Surrogate-model predictions (not simulated directly):

## AuCu3 on Cd2SeTe(001)
ML-r2SCAN with HSE06 band edges results
remark: this method failed a lab check
Schottky barrier to the conduction band: 0.1 eV

## PbGaF7 [Imma]
ML-r2SCAN+rVV10 results
estimated band gap E_g: 2.9 eV

## Nb3Te/3C-SiC(110)
ML-r2SCAN results
interface energy: 1.9 J/m²

## AlAs0.1875Sb0.8125/Al0.0625Ga0.9375Sb on In0.1875Ga0.8125Sb(110)
ML-HSE06 + spin-orbit coupling results
remark: this method failed a lab check
conduction band offset ΔE_c (positive if lower in AlAs0.1875Sb0.8125): -0.5 eV